BaBiIrSb₃ (Pmma), neutral Bi vacancy, in the bismuth-rich limit by ML-r²SCAN -> defect formation enthalpy ΔH_f 0.88 eV